# Neural-network predictions for known or invented materials (not calculations)

Calculations on monoclinic GaRh5Mg4 [C2/m] with ML-r2SCAN yield an interband ε2 at 0.5 eV of 48.
With ML-r2SCAN, we obtain for orthorhombic Mo3Mg3Hf2 [Immm] an interband ε2 at 0.5 eV of 58.
With ML-r²SCAN+rVV10, we obtain for Ag3Sb4Te8 [R-3m] an interband ε2 at 0.5 eV of 21.3.
With ML-r2SCAN, we obtain for orthorhombic AlZnTl2Ba [Imm2] an interband ε2 at 0.5 eV of 44.6.
Calculations on monoclinic Y6P2Te3S [C2/m] with ML-r²SCAN+rVV10 yield an interband ε2 at 0.5 eV of 20.5.
With ML-r2SCAN, we obtain for Mg3Ti2NbN6 [C2/m] an interband ε2 at 0.5 eV of 2.80.
Calculations on monoclinic RhZrP [P2_1/m] with ML-r2SCAN yield an interband ε2 at 0.5 eV of 27.5.
With ML-r2SCAN, we obtain for monoclinic Ti6NSe2 [C2/m] an interband ε2 at 0.5 eV of 63.
With ML-r2SCAN, we obtain for tetragonal RhMoCu4Nb4Ti6La2 [P-4m2] an interband ε2 at 0.5 eV of 100.
With ML-r2SCAN, we obtain for orthorhombic Co5P6 [Cmmm] an interband ε2 at 0.5 eV of 30.8.
With ML-r2SCAN, we obtain for rhombohedral U5Zr6Y2Gd5C6 [R3m] an interband ε2 at 0.5 eV of 61.
Calculations on Sr3Au4Bi7 [C2/m] with ML-r2SCAN yield an interband ε2 at 0.5 eV of 75.
With ML-r²SCAN+rVV10, we obtain for RbPd2Bi4 [Cmcm] an interband ε2 at 0.5 eV of 53.
Calculations on monoclinic NiCoW4B4 [Cm] with ML-r2SCAN yield an interband ε2 at 0.5 eV of 69.
Calculations on SiIrPdNi [P2221] with ML-r2SCAN yield an interband ε2 at 0.5 eV of 64.
With ML-r2SCAN, we obtain for hexagonal Zr4AgN3 [P6_3/mmc] an interband ε2 at 0.5 eV of 69.
With ML-r²SCAN+rVV10, we obtain for monoclinic ZnRhBa4Te2 [P2/m] an interband ε2 at 0.5 eV of 8.9.
Calculations on triclinic Ga2Zn2Ag3 [P-1] with ML-r2SCAN yield an interband ε2 at 0.5 eV of 93.
With ML-r2SCAN, we obtain for hexagonal Hf4C2TeS [P-6m2] an interband ε2 at 0.5 eV of 46.
With ML-r2SCAN, we obtain for orthorhombic Al2AuZn [Pmm2] an interband ε2 at 0.5 eV of 74.
Calculations on La3Os [Pmmn] with ML-r2SCAN yield an interband ε2 at 0.5 eV of 73.
With ML-r2SCAN, we obtain for rhombohedral Ga2Ru7La3 [R-3m] an interband ε2 at 0.5 eV of 95.
Calculations on tetragonal In8Sc [I4/mmm] with ML-r2SCAN yield an interband ε2 at 0.5 eV of 194.
Calculations on monoclinic Ta3ScGe4 [Pm] with ML-r2SCAN yield an interband ε2 at 0.5 eV of 68.